# Approximate values from a learned model for materials that may not exist (not first-principles results)

junction between GaSb and Zn₀.₆₂₅Hg₀.₃₇₅Te, coherently strained to (001)-oriented AlAs₀.₅₅Sb₀.₄₅ by ML-HSE06 + spin-orbit coupling (remark: this method failed a lab check) => valence-band offset (GaSb minus Hg₀.₃₇₅Zn₀.₆₂₅Te) 0.41 eV
In0.625Al0.375Sb/In0.75Al0.25Sb on In0.125Al0.875Sb(001) by ML-HSE06 + spin-orbit coupling (remark: this method failed a lab check) => valence-band offset (In₀.₆₂₅Al₀.₃₇₅Sb minus In₀.₇₅Al₀.₂₅Sb) -0.09 eV
junction between Ge and In₀.₀₆₂₅Al₀.₄₃₇₅Ga₀.₅As, coherently strained to (110)-oriented Ge by ML-HSE06 + spin-orbit coupling (remark: this method failed a lab check) => valence-band offset (Ge minus In₀.₀₆₂₅Al₀.₄₃₇₅Ga₀.₅As) 0.83 eV
In0.125Ga0.875As/In0.5Al0.5As0.5P0.5 on GaAs(110) by ML-HSE06 + spin-orbit coupling (remark: this method failed a lab check) => valence-band offset (In₀.₁₂₅Ga₀.₈₇₅As minus In₀.₅Al₀.₅As₀.₅P₀.₅) 0.43 eV
In0.5625Ga0.4375As/In0.5Al0.4375Ga0.0625As on Al0.625Ga0.375As(001) by ML-HSE06 + spin-orbit coupling (remark: this method failed a lab check) => valence-band offset (In₀.₅₆₂₅Ga₀.₄₃₇₅As minus In₀.₅Al₀.₄₃₇₅Ga₀.₀₆₂₅As) 0.27 eV
junction between Sn₀.₁₂₅Ge₀.₈₇₅ and Sn, coherently strained to (001)-oriented Si₀.₂₅Ge₀.₇₅ by ML-HSE06 + spin-orbit coupling (remark: this method failed a lab check) => valence-band offset (Ge₀.₈₇₅Sn₀.₁₂₅ minus Sn) 0.18 eV
junction between In₀.₆₂₅Ga₀.₃₇₅As₀.₃₇₅P₀.₆₂₅ and Ge₀.₇₈₁₂₅Si₀.₂₁₈₇₅, coherently strained to (001)-oriented Cd₀.₃₇₅Mg₀.₆₂₅S by ML-HSE06 + spin-orbit coupling (remark: this method failed a lab check) => valence-band offset (In₀.₆₂₅Ga₀.₃₇₅As₀.₃₇₅P₀.₆₂₅ minus Si₀.₂₁₈₇₅Ge₀.₇₈₁₂₅) -0.63 eV
InP/GaAs0.3125Sb0.6875 on GaSb(001) by ML-HSE06 + spin-orbit coupling (remark: this method failed a lab check) => valence-band offset (InP minus GaAs₀.₃₁₂₅Sb₀.₆₈₇₅) -0.75 eV
junction between Ga₀.₈₁₂₅Al₀.₁₈₇₅Sb and InP, coherently strained to (001)-oriented InP by ML-HSE06 + spin-orbit coupling (remark: this method failed a lab check) => valence-band offset (Al₀.₁₈₇₅Ga₀.₈₁₂₅Sb minus InP) 1.21 eV
junction between In₀.₀₆₂₅Al₀.₅Ga₀.₄₃₇₅N and Ga₀.₁₂₅Al₀.₈₇₅N, coherently strained to (0001)-oriented ZnO by ML-HSE06 + spin-orbit coupling (remark: this method failed a lab check) => valence-band offset (In₀.₀₆₂₅Al₀.₅Ga₀.₄₃₇₅N minus Al₀.₈₇₅Ga₀.₁₂₅N) 0.16 eV
junction between Ga₀.₁₈₇₅Al₀.₈₁₂₅P and Zn₀.₇₅Mg₀.₂₅S₀.₃₇₅Se₀.₅₆₂₅Te₀.₀₆₂₅, coherently strained to (110)-oriented InP by ML-HSE06 + spin-orbit coupling (remark: this method failed a lab check) => valence-band offset (Al₀.₈₁₂₅Ga₀.₁₈₇₅P minus Zn₀.₇₅Mg₀.₂₅S₀.₃₇₅Se₀.₅₆₂₅Te₀.₀₆₂₅) 0.45 eV
junction between Zn₀.₃₁₂₅Cd₀.₆₈₇₅S₀.₆₈₇₅Te₀.₃₁₂₅ and Ga₀.₄₃₇₅In₀.₅₆₂₅As, coherently strained to (001)-oriented InP by ML-HSE06 + spin-orbit coupling (remark: this method failed a lab check) => valence-band offset (Zn₀.₃₁₂₅Cd₀.₆₈₇₅S₀.₆₈₇₅Te₀.₃₁₂₅ minus In₀.₅₆₂₅Ga₀.₄₃₇₅As) -0.51 eV
junction between Ge₀.₉₆₈₇₅Si₀.₀₃₁₂₅ and Zn₀.₆₈₇₅Hg₀.₃₁₂₅S, coherently strained to (001)-oriented Si₀.₂₅Ge₀.₇₅ by ML-HSE06 + spin-orbit coupling (remark: this method failed a lab check) => valence-band offset (Si₀.₀₃₁₂₅Ge₀.₉₆₈₇₅ minus Hg₀.₃₁₂₅Zn₀.₆₈₇₅S) 1.58 eV
junction between GaAs and Cd₀.₈₁₂₅Mg₀.₁₈₇₅S₀.₅₆₂₅Se₀.₄₃₇₅, coherently strained to (001)-oriented GaAs by ML-HSE06 + spin-orbit coupling (remark: this method failed a lab check) => valence-band offset (GaAs minus Cd₀.₈₁₂₅Mg₀.₁₈₇₅S₀.₅₆₂₅Se₀.₄₃₇₅) 1.15 eV
junction between Ga₀.₇₅In₀.₂₅Sb and AlSb₀.₇₅As₀.₂₅, coherently strained to (001)-oriented GaSb by ML-HSE06 + spin-orbit coupling (remark: this method failed a lab check) => valence-band offset (In₀.₂₅Ga₀.₇₅Sb minus AlAs₀.₂₅Sb₀.₇₅) 0.62 eV
junction between Mg₀.₂₅Cd₀.₇₅Te and Hg₀.₁₂₅Cd₀.₈₇₅Se₀.₀₆₂₅Te₀.₉₃₇₅, coherently strained to (110)-oriented CdTe by ML-HSE06 + spin-orbit coupling (remark: this method failed a lab check) => valence-band offset (Cd₀.₇₅Mg₀.₂₅Te minus Hg₀.₁₂₅Cd₀.₈₇₅Se₀.₀₆₂₅Te₀.₉₃₇₅) -0.21 eV
junction between Al₀.₅₆₂₅Ga₀.₄₃₇₅As₀.₁₈₇₅P₀.₈₁₂₅ and Zn₀.₉₃₇₅Cd₀.₀₆₂₅S₀.₁₂₅Se₀.₈₇₅, coherently strained to (110)-oriented AlP by ML-HSE06 + spin-orbit coupling (remark: this method failed a lab check) => valence-band offset (Al₀.₅₆₂₅Ga₀.₄₃₇₅As₀.₁₈₇₅P₀.₈₁₂₅ minus Zn₀.₉₃₇₅Cd₀.₀₆₂₅S₀.₁₂₅Se₀.₈₇₅) 0.21 eV
junction between GaP₀.₄₃₇₅As₀.₅₆₂₅ and Al₀.₇₅Ga₀.₂₅As₀.₆₂₅P₀.₃₇₅, coherently strained to (110)-oriented GaAs by ML-HSE06 + spin-orbit coupling (remark: this method failed a lab check) => valence-band offset (GaAs₀.₅₆₂₅P₀.₄₃₇₅ minus Al₀.₇₅Ga₀.₂₅As₀.₆₂₅P₀.₃₇₅) 0.41 eV
junction between AlP₀.₃₁₂₅As₀.₆₈₇₅ and ZnTe, coherently strained to (001)-oriented GaP by ML-HSE06 + spin-orbit coupling (remark: this method failed a lab check) => valence-band offset (AlAs₀.₆₈₇₅P₀.₃₁₂₅ minus ZnTe) -1.04 eV
junction between CdS and Ga₀.₅₆₂₅In₀.₄₃₇₅As, coherently strained to (001)-oriented InP by ML-HSE06 + spin-orbit coupling (remark: this method failed a lab check) => valence-band offset (CdS minus In₀.₄₃₇₅Ga₀.₅₆₂₅As) -1.38 eV
junction between Mg₀.₃₁₂₅Cd₀.₆₈₇₅Te and Hg₀.₂₅Zn₀.₀₆₂₅Cd₀.₆₈₇₅Te, coherently strained to (001)-oriented CdS₀.₀₆₂₅Te₀.₉₃₇₅ by ML-HSE06 + spin-orbit coupling (remark: this method failed a lab check) => valence-band offset (Cd₀.₆₈₇₅Mg₀.₃₁₂₅Te minus Hg₀.₂₅Zn₀.₀₆₂₅Cd₀.₆₈₇₅Te) -0.34 eV
junction between GaSb₀.₆₂₅P₀.₃₇₅ and ZnTe₀.₂₅Se₀.₇₅, coherently strained to (110)-oriented AlAs by ML-HSE06 + spin-orbit coupling (remark: this method failed a lab check) => valence-band offset (GaP₀.₃₇₅Sb₀.₆₂₅ minus ZnSe₀.₇₅Te₀.₂₅) 1.13 eV
junction between Ga₀.₀₆₂₅In₀.₉₃₇₅As and Al₀.₉₃₇₅Ga₀.₀₆₂₅As₀.₀₆₂₅Sb₀.₉₃₇₅, coherently strained to (001)-oriented InP by ML-HSE06 + spin-orbit coupling (remark: this method failed a lab check) => valence-band offset (In₀.₉₃₇₅Ga₀.₀₆₂₅As minus Al₀.₉₃₇₅Ga₀.₀₆₂₅As₀.₀₆₂₅Sb₀.₉₃₇₅) -0.32 eV
junction between Ge₀.₆₅₆₂₅Si₀.₃₄₃₇₅ and Ge₀.₉₆₈₇₅Si₀.₀₃₁₂₅, coherently strained to (110)-oriented GaAs by ML-HSE06 + spin-orbit coupling (remark: this method failed a lab check) => valence-band offset (Si₀.₃₄₃₇₅Ge₀.₆₅₆₂₅ minus Si₀.₀₃₁₂₅Ge₀.₉₆₈₇₅) -0.21 eV